* Bi7Ga8YI6F42 (Pba2): ML-r2SCAN+U formation energy -2.60 eV/atom
* Sc3Al4SiSe4 (Pm): ML-r2SCAN+rVV10 formation energy -1.05 eV/atom
* Al3La/SiO2 interface: ML-DFT-r2SCAN (remark: a learned potential made the glass) unrelaxed work of separation 1.49 J/m²
* Zr2HfCa3N6 (C2/m): ML-DFT-HSE06 electronic permittivity 7.50
* melt-quenched amorphous Ge0.47Te0.46W0.07: ML-r2SCAN+rVV10 (remark: a learned potential made the glass) formation energy 0.07 eV/atom
* single-layer HfS2 on a HfN(100) electrode: ML-r2SCAN+rVV10 with HSE06 band edges (remark: this method failed a lab check) electron barrier 0.22 eV
* GaN–B0.6Sc0.4O1.29N0.14 interface: ML-r2SCAN with hybrid band edges (remark: a learned potential made the glass; this method failed a lab check) electron barrier 2.99 eV
* Co3TaBi8 (I4/m): ML-r2SCAN+rVV10 plasma frequency 2.55 eV
* ZnNi (Cmcm), (021) surface: ML-DFT-r2SCAN surface energy 1.65 J/m2
* KNbO3/KSbO3 on Sr0.5Ca0.5Zr0.75Ti0.25O3(001): an ML model of a dielectric-dependent hybrid with spin–orbit coupling (remark: this method failed a lab check) electron barrier from the first layer into the second -1.72 eV
* Sn15Zn16RuP24N8 (P1): ML-DFT-r2SCAN shear modulus 48.6 GPa
* Ir (Fm-3m), dilute U solute: ML-DFT-r2SCAN heat of solution from its element -0.78 eV